Formula	Theory	Remark	Formation energy [eV/atom]
amorphous Si24As12Se64	ML-r2SCAN+rVV10	a learned potential made the glass	-0.3
Bi21Sb45Se34 glass	ML-r2SCAN+rVV10	a learned potential made the glass	-0.1
amorphous Hf78Y12Sr10 oxide	ML-r2SCAN+rVV10	a learned potential made the glass	-3.7
glassy Co91Nb3B6	ML-DFT-r2SCAN	a learned potential made the glass	0.1
Mg27Zn3P70 glass	ML-DFT-r2SCAN	a learned potential made the glass	-0.4
Al27C26N18H29 glass (2.404 g/cm3)	ML-r2SCAN+rVV10	a learned potential made the glass	-0.4
glassy Co48W18Si34	ML-DFT-r2SCAN	a learned potential made the glass	-0.1
(Lu2O3)0.306(In2O3)0.264(ZrO2)0.347(Ga2O3)0.083 glass	ML-r2SCAN+rVV10	a learned potential made the glass	-2.9
amorphous Ti43Si45Nb12	ML-DFT-r2SCAN	a learned potential made the glass	-0.5
(GeO2)0.677(ZrO2)0.195(TiO2)0.103(Bi2O3)0.026 glass	ML-r2SCAN+rVV10	a learned potential made the glass	-2.2
Si67C33 glass (at.%, 2.384 g/cm3)	ML-r2SCAN+rVV10	a learned potential made the glass	0.3
(SnO2)0.878(ZnO)0.061(ZrO2)0.041(In2O3)0.02 glass	ML-r2SCAN+rVV10	a learned potential made the glass	-1.8
amorphous Bi59Ga41 oxide	ML-r2SCAN+rVV10	a learned potential made the glass	-1.6
Zn23Ge60Sb17 glass	ML-r2SCAN+rVV10	a learned potential made the glass	0.2
La19As15Se54S12 glass	ML-r2SCAN+rVV10	a learned potential made the glass	-0.8
Ni9Si17B60H14 glass (2.162 g/cm3)	ML-r2SCAN+rVV10	a learned potential made the glass	0.2
(ZnO)0.539(B2O3)0.211(Ga2O3)0.105(ZrO2)0.145 glass	ML-r2SCAN+rVV10	a learned potential made the glass	-2.3
glassy Ta83P17	ML-DFT-r2SCAN	a learned potential made the glass	-0.2
Si68H32 glass (at.%, 1.836 g/cm3)	ML-r2SCAN+rVV10	a learned potential made the glass	0.2
amorphous Fe23C42Y15N20 at 2.404 g/cm³	ML-r2SCAN+rVV10	a learned potential made the glass	-0.3
(SiO2)0.876(Na2O)0.101(P2O5)0.022 glass	ML-r2SCAN+rVV10	a learned potential made the glass	-2.9
glassy Ti61W25P14	ML-DFT-r2SCAN	a learned potential made the glass	-0.2
Ga34Ge32Te13S21 glass	ML-r2SCAN+rVV10	a learned potential made the glass	-0.2
amorphous Fe73B17P10	ML-DFT-r2SCAN	a learned potential made the glass	-0.1
89ZrO2-11WO3 glass (mol%)	ML-r2SCAN+rVV10	a learned potential made the glass	-3.5
amorphous Ti67P33 oxynitride with 22% N	ML-r2SCAN+rVV10	a learned potential made the glass	-2.6
(Ta2O5)0.626(ZrO2)0.374 glass	ML-r2SCAN+rVV10	a learned potential made the glass	-3.2
amorphous Ga51In38Y11 oxide	ML-r2SCAN+rVV10	a learned potential made the glass	-2.1
B60N40 glass (at.%, 3.126 g/cm3)	ML-r2SCAN+rVV10	a learned potential made the glass	-0.6
(Ta2O5)0.488(TiO2)0.425(Bi2O3)0.087 glass	ML-r2SCAN+rVV10	a learned potential made the glass	-3.0
Si76C24 glass (at.%, 2.487 g/cm3)	ML-r2SCAN+rVV10	a learned potential made the glass	0.3
amorphous Mg36Ga8S56	ML-r2SCAN+rVV10	a learned potential made the glass	-1.4